Estimates from a network trained on simulations.

Mg2VCu3Sb4 [P-4m2] / ML-r2SCAN meta-GGA / mean sound speed: 2.29 km/s
SmRb3P2S8 [P2_1, #4] / ML-r2SCAN+rVV10 (remark: 4f levels left out) / estimated gap slope with log volume: 1.51 eV